orthorhombic Au₆Ag₅Ge in Immm / ML-r2SCAN / reflectivity at 650 nm 79.6 %
tetragonal Rh₉NbY₂ in P4/mmm / ML-r2SCAN / reflectivity at 650 nm 68.4 %
CrTiNb in P3m1 / ML-r2SCAN / reflectivity at 650 nm 59.7 %
trigonal Rh₄PtNi₇V₄ in P3m1 / ML-r2SCAN / reflectivity at 650 nm 68.8 %
trigonal Zn₈AgHf₃ in P3m1 / ML-r2SCAN / reflectivity at 650 nm 58.9 %
tetragonal Ir₁₀RuLa₂ in P-42₁m / ML-r2SCAN / reflectivity at 650 nm 67.2 %
orthorhombic Ag₄CaGe₂ in Cmmm / ML-r2SCAN / reflectivity at 650 nm 57.2 %
tetragonal CuAgAs₂Se₄ in I-42m / ML-r2SCAN+rVV10 / reflectivity at 650 nm 38.6 %
orthorhombic Y₅Ni₂GeAu₄ in Pmc2₁ / ML-r2SCAN / reflectivity at 650 nm 55.0 %
tetragonal ordered MoGe₁.₅Si₀.₅ in P4mm / ML-r2SCAN / reflectivity at 650 nm 48.3 %
tetragonal AlGaPd₂Sr in I-4m2 / ML-r2SCAN / reflectivity at 650 nm 77.6 %
monoclinic Zn₄Mg₅CaSr in C2/m / ML-r2SCAN / reflectivity at 650 nm 74.4 %
cubic Ir₄MgSc in F-43m / ML-r2SCAN / reflectivity at 650 nm 66.9 %
BaNbBPdPt in C2 / ML-r2SCAN / reflectivity at 650 nm 47.4 %
monoclinic Au₈Ni₉Zn₁₂Mg₄ in C2/m / ML-r2SCAN / reflectivity at 650 nm 62.3 %
tetragonal Cs₂Yb₂AsBi in P4mm / ML-r2SCAN+rVV10 / reflectivity at 650 nm 21.9 %